Estimated by a model fitted to DFT

{"compound": "Pnma Ru2Si(010) on top of P-1 HfZrO4(001) [baddeleyite (001)]", "method": "surrogate r2SCAN+rVV10", "remark": "this method failed a lab check: work of separation", "work of separation [J/m²]": 1.7}
{"compound": "Ce(111) on top of BaWO4(001)", "method": "surrogate r2SCAN+rVV10", "remark": "this method failed a lab check: a work of adhesion's change between two substrates", "work of separation [J/m²]": 1.17}
{"compound": "Fm-3m Co2MnGa(110) on top of R-3 CaSnO3(01-12)", "method": "surrogate r2SCAN+rVV10", "remark": "this method failed a lab check: work of separation", "work of separation [J/m²]": 1.83}
{"compound": "CuZn(110) on LaPO4(010) (monazite structure)", "method": "surrogate r2SCAN+rVV10", "remark": "this method failed a lab check: a work of adhesion's change between two substrates", "work of separation [J/m²]": 0.51}
{"compound": "Fm-3m TaN(100) on top of Pm-3m HfIr3(100)", "method": "surrogate r2SCAN+rVV10", "work of separation [J/m²]": 4.6}
{"compound": "P-62m TaN(11-20) on Pm-3m PrCd(100)", "method": "surrogate r2SCAN+rVV10", "work of separation [J/m²]": 3.02}
{"compound": "Fm-3m TbAs(100) on top of C2/c Li3TaO4(001)", "method": "surrogate r2SCAN+rVV10", "remark": "this method failed a lab check: work of separation", "work of separation [J/m²]": 1.24}
{"compound": "F-43m TiNiSn(110) on top of I-42d AgInSe2(110)", "method": "surrogate r2SCAN+rVV10", "work of separation [J/m²]": 1.96}
{"compound": "I4/mcm Hf2Ge(112) on Fm-3m AcH2(111)", "method": "surrogate r2SCAN+rVV10", "work of separation [J/m²]": 1.89}
{"compound": "P63/mmc PtSb(10-10) on top of Fm-3m Co2FeAl(110)", "method": "surrogate r2SCAN+rVV10", "work of separation [J/m²]": 2.67}
{"compound": "I41md TaAs(101) on I41md NbP(103)", "method": "surrogate r2SCAN+rVV10", "work of separation [J/m²]": 2.29}
{"compound": "Fm-3m Cu(110) on top of R-3 ZnTiO3(10-14)", "method": "surrogate r2SCAN+rVV10", "remark": "this method failed a lab check: work of separation", "work of separation [J/m²]": 1.25}
{"compound": "Pm-3m SrHg(100) on top of Fddd TiSi2(111)", "method": "surrogate r2SCAN+rVV10", "work of separation [J/m²]": 1.93}
{"compound": "C2/m As2Te3(001) on top of Fm-3m LiI(111)", "method": "surrogate r2SCAN+rVV10", "work of separation [J/m²]": 0.33}
{"compound": "Fm-3m ScSb(100) on P6/mmm YSi2(10-10)", "method": "surrogate r2SCAN+rVV10", "work of separation [J/m²]": 1.06}
{"compound": "Pm-3m ZrRu(110) on top of Fm-3m TaC(100)", "method": "surrogate r2SCAN+rVV10", "work of separation [J/m²]": 3.28}
{"compound": "Im-3m Na(111) on top of Pm-3m Ti3AlC(110)", "method": "surrogate r2SCAN+rVV10", "work of separation [J/m²]": 1.33}
{"compound": "Pnnm CrB4(101) on top of Fm-3m ScSe(100)", "method": "surrogate r2SCAN+rVV10", "work of separation [J/m²]": 2.01}
{"compound": "Fm-3m LaTe(100) on top of Fd-3m Gd2Ti2O7(100)", "method": "surrogate r2SCAN+rVV10", "remark": "this method failed a lab check: work of separation", "work of separation [J/m²]": 1.33}
{"compound": "Fm-3m ThN(111) on top of P-3m1 Ho2O2Se(0001)", "method": "surrogate r2SCAN+rVV10", "remark": "this method failed a lab check: work of separation", "work of separation [J/m²]": 3.01}
{"compound": "Pm-3m ZrRu(110) on Pnma SrSnO3(001)", "method": "surrogate r2SCAN+rVV10", "remark": "this method failed a lab check: work of separation", "work of separation [J/m²]": 3.65}
{"compound": "I-42d AgInSe2(101) on top of F-43m ZnTe(110)", "method": "surrogate r2SCAN+rVV10", "work of separation [J/m²]": 0.3}
{"compound": "Pd(001) on top of β-silicon nitride-type Si3N4(10−10)", "method": "surrogate r2SCAN+rVV10", "remark": "this method failed its lab check", "work of separation [J/m²]": 2.58}
{"compound": "Fm-3m Co(100) on top of C2/c BiVO4(010)", "method": "surrogate r2SCAN+rVV10", "remark": "this method failed a lab check: work of separation", "work of separation [J/m²]": 1.65}
{"compound": "Pm-3m YPd3(111) on P-3m1 MgI2(0001)", "method": "surrogate r2SCAN+rVV10", "remark": "this method failed a lab check: work of separation", "work of separation [J/m²]": 0.48}
{"compound": "I4/mmm TaNi2(001) on top of Pnma GeSe(100)", "method": "surrogate r2SCAN+rVV10", "remark": "this method failed a lab check: work of separation", "work of separation [J/m²]": 2.17}
{"compound": "P63/mmc AlTi4N3(0001) on Fd-3m ScNi2(111)", "method": "surrogate r2SCAN+rVV10", "work of separation [J/m²]": 4.99}
{"compound": "I41md TaP(001) on top of F-43m CuI(100)", "method": "surrogate r2SCAN+rVV10", "remark": "this method failed a lab check: work of separation", "work of separation [J/m²]": 1.97}
{"compound": "Pnma NiSi(001) on top of P-3m1 CaMg2As2(10-11)", "method": "surrogate r2SCAN+rVV10", "remark": "this method failed a lab check: work of separation", "work of separation [J/m²]": 1.23}
{"compound": "Pm-3m FeRh(110) on top of Im-3m W(110)", "method": "surrogate r2SCAN+rVV10", "work of separation [J/m²]": 4.76}
{"compound": "Pm-3m TbHg(111) on top of R-3m SmSI(0001)", "method": "surrogate r2SCAN+rVV10", "remark": "this method failed a lab check: work of separation", "work of separation [J/m²]": 0.98}
{"compound": "Pnma YF3(010) on P-43m Cu3TaS4(110)", "method": "surrogate r2SCAN+rVV10", "work of separation [J/m²]": 0.37}